| crystal | symmetry | functional | result |
|---|---|---|---|
| PdGeF6 | P-31c | ML-r2SCAN | effective mass (holes) 25 m₀ |
| orthorhombic Zn₂InOF₅ | Pmn2₁ | ML-r2SCAN+rVV10 | effective mass (holes) 4 m₀ |
| Tl2NaIr3F12 | P21/c | ML-r2SCAN | effective mass (holes) 8 m₀ |
| monoclinic Bi₂AlSe₄Br | C2/m | ML-r2SCAN+rVV10 | effective mass (holes) 0.7 m₀ |
| triclinic Sr₄Ge₂Se₅S | P1̄ | ML-r2SCAN+rVV10 | effective mass (holes) 1.2 m₀ |
| Cs5KCl6 | C2/m | ML-r2SCAN+rVV10 | effective mass (holes) 5 m₀ |
| tetragonal Sr₂CaTi₆Mn₃O₁₈ | P4₂mc | ML-r2SCAN+U | effective mass (holes) 5 m₀ |
| cubic Bi₁₂RuO₂₀ | I23 | ML-r2SCAN, averaged at 300 K, over all directions | average hole effective mass 7 m₀ |
| monoclinic Ba₂O(OH)₂ | C2/m | ML-r2SCAN | effective mass (holes) 2.7 m₀ |
| rhombohedral Li₃BiS₃ | R3c | ML-r2SCAN | effective mass (holes) 1.3 m₀ |
| monoclinic KInSn₃O₈ | Cm | ML-r2SCAN | effective mass (holes) 5 m₀ |
| triclinic AgAsP₂H₈C₂F₆ | P1̄ | ML-r2SCAN+rVV10 | effective mass (holes) 2.2 m₀ |
| monoclinic AlGaB₆N₈ | Cm | ML-HSE06 with spin-orbit coupling where it matters, averaged at 300 K, over all directions | ⟨m_h*⟩ (HSE06) 1.3 m₀ |
| monoclinic B₂H₆O₂N₄ | P2₁/c | ML-r2SCAN+rVV10 | effective mass (holes) 3.2 m₀ |
| rhombohedral C₄H₆O₃S₂ | R32 | ML-r2SCAN+rVV10 | effective mass (holes) 7 m₀ |
| monoclinic Ba₂As₃ | P2₁/c | ML-r2SCAN+rVV10 | effective mass (holes) 1.4 m₀ |